These calculated values have been blurred a little, so none is exact.

The approximate r2SCAN+rVV10 with HSE06 band edges result for the CBO (LaOBr − ZrNCl) of a vertical LaOBr/ZrNCl heterostructure of monolayers is about 1.97 eV.
The short answer is that the approximate r2SCAN+rVV10 with HSE06 band edges CBO (MgBr2 − PbI2) for a vertical MgBr2/PbI2 heterostructure of monolayers is 1.40 eV.
Our approximate r2SCAN+rVV10 with HSE06 band edges estimate of the CBO (HfSeS − Mo0.5W0.5Se2) for a vertical HfSeS/Mo0.5W0.5Se2 heterostructure of monolayers is -1.1 eV.
For a system consisting of WTeSe on Mo0.5W0.5Se2, the approximate r2SCAN+rVV10 with HSE06 band edges CBO (WTeSe − Mo0.5W0.5Se2) is about 0.26 eV.
The approximate r2SCAN+rVV10 with HSE06 band edges prediction for the CBO (LaOCl − BiOBr) of a vertical LaOCl/BiOBr heterostructure of monolayers is 3.16 eV.
For the CBO (SnSe2 − Mo0.5W0.5Te2) of SnSe2 on Mo0.5W0.5Te2 (remark: unreliable, as it has next to no gap), approximate r2SCAN+rVV10 with HSE06 band edges yields -1.20 eV.
The CBO (BiOCl − CdI2) that approximate r2SCAN+rVV10 with HSE06 band edges assigns to a vertical BiOCl/CdI2 heterostructure of monolayers is about -1.5 eV.
The CBO (PdSe2 − WSSe) for PdSe2 on WSSe, according to approximate r2SCAN+rVV10 with HSE06 band edges, is about -0.3 eV.
In approximate r2SCAN+rVV10 with HSE06 band edges, the CBO (WSeTe − WTeS) associated with a vertical WSeTe/WTeS heterostructure of monolayers is about 1.1 eV.
In the case of a vertical InSe/MoO3 heterostructure of monolayers (remark: unreliable, as it has next to no gap), the CBO (InSe − MoO3) from approximate r2SCAN+rVV10 with HSE06 band edges is about 1.6 eV.
The approximate r2SCAN+rVV10 with HSE06 band edges result for the CBO (PtTe2 − ZnPS3) of PtTe2 on ZnPS3 is about -0.42 eV.
[approximate r2SCAN+rVV10 with HSE06 band edges] The CBO (Cu2WS4 − GaGeTe) for a vertical Cu2WS4/GaGeTe heterostructure of monolayers is -0.19 eV.
The approximate r2SCAN+rVV10 with HSE06 band edges value of the CBO (LaOCl − ScOBr) for a vertical LaOCl/ScOBr heterostructure of monolayers is about 1.12 eV.
We report the approximate r2SCAN+rVV10 with HSE06 band edges CBO (WSTe − WSeS) for a vertical WSTe/WSeS heterostructure of monolayers as about 0.93 eV.
The entry for a vertical SbI3/Bi2Te2S heterostructure of monolayers records the approximate r2SCAN+rVV10 with HSE06 band edges CBO (SbI3 − Bi2Te2S) as 1.0 eV.
